Predictions of a model fitted to DFT for real and hypothetical materials.

[ML-DFT-PBEsol] SrMnGe3 (space group P63/mmc, #194): modulus of rigidity = 47.9 GPa
[ML-HSE06 + SOC] In0.3125Ga0.6875As/In0.5Al0.5As0.9375Sb0.0625 on GaSb(001) (remark: this method failed a lab check): valence band offset of In0.3125Ga0.6875As with respect to In0.5Al0.5As0.9375Sb0.0625 = 0.29 eV
[ML-HSE06 + SOC] Al0.1875Ga0.8125As0.3125Sb0.6875/GaP on InP(001) (remark: this method failed a lab check): conduction band offset of GaP with respect to Al0.1875Ga0.8125As0.3125Sb0.6875 = -0.41 eV
[ML-r²SCAN+U] Na4Sc3CrO8 (space group R-3m, #166): bulk modulus B = 120 GPa
[ML-DFT-HSE06] ZnAl2S4 (space group Cm, #8), (110) surface, from the bulk band edges: IP = 6.74 eV
[ML-r²SCAN+rVV10] RbCaWN3 (space group Cmcm, #63), (010) surface: IP = 2.58 eV
[ML-r²SCAN with hybrid band edges] amorphous PbO2 on 4H-SiC (remark: a learned potential made the glass; this method failed a lab check): conduction band offset (barrier for electrons) = -0.64 eV
[ML-DFT-r2SCAN] LiErGe (space group P-62m, #189): bulk modulus B = 67 GPa
[ML-DFT-r2SCAN] amorphous Y0.65Ta0.29Ba0.06O1.76 (remark: a learned potential made the glass): static dielectric constant = 18.9
[ML-DFT-r2SCAN] MgSc2S4 (space group Cmmm, #65): electronic dielectric permittivity ε_el (r2SCAN meta-GGA) = 6.30
[ML-r²SCAN+rVV10 with HSE06 band edges] cubic SrTiO3(110) with a cubic Si(110) overlayer: valence band offset of Si with respect to SrTiO3 = 2.96 eV
[ML-DFT-r2SCAN] Sr2MgZnPd2Pt (space group P3m1, #156): Drude plasma energy ħΩ_p = 4.47 eV
[ML-r²SCAN+rVV10] Sr3AsP (space group Cmmm, #65): hole mass = 0.81 m_0
[ML-r²SCAN+rVV10] Ba4Sb2Se (space group I-42d, #122), (310) surface: specific surface energy = 0.63 J m⁻²
[ML-r²SCAN+rVV10] amorphous Ta79Zn21 oxide (remark: a learned potential made the glass): modulus of elasticity = 93 GPa
[ML-r²SCAN+rVV10] monoclinic Al2O3(100) deposited on tetragonal BaHfN2(001) (remark: this method failed a lab check): interface separation energy = 0.83 J m⁻²
[ML-r²SCAN+rVV10 with HSE06 band edges] SrMg2Bi2 (space group P-3m1, #164), point defect Sn_Bi, at the allowed chemical potentials that minimize its formation energy (remark: further charges may be stable): formation energy ΔE_f with the Fermi level at the center of the bandgap = 0.15 eV
[ML-r²SCAN with HSE06 band edges] Ca2CdN2 (space group I4/mmm), N on Cd's site, in the growth that favours it most (remark: further charges may be stable): formation energy ΔE_f with the Fermi level at the center of the bandgap = 1.91 eV
[ML-DFT-r2SCAN] ScHf5N3 (space group C2/m, #12), (100) surface: specific surface energy = 2.06 J m⁻²
[ML-r²SCAN+rVV10] amorphous Ge53Ti28Ni19 oxide (remark: a learned potential made the glass): E_form = -2.17 eV atom⁻¹
[ML-DFT-PBEsol] Sc2Mn2SiGe3 (space group P21, #4), (10-2) surface: specific surface energy = 1.59 J m⁻²
[ML-DFT-r2SCAN] ZrPd12Al3 (space group P4/mmm, #123): predicted bandgap = 0.00 eV
[ML-DFT-PBEsol] PdZn3Hg4 (space group P4/mmm, #123), (211) surface: specific surface energy = 0.58 J m⁻²
[ML-r²SCAN+rVV10] cubic SrF2(110) deposited on trigonal CaI2(0001) (remark: this method failed a lab check): interface separation energy = 0.21 J m⁻²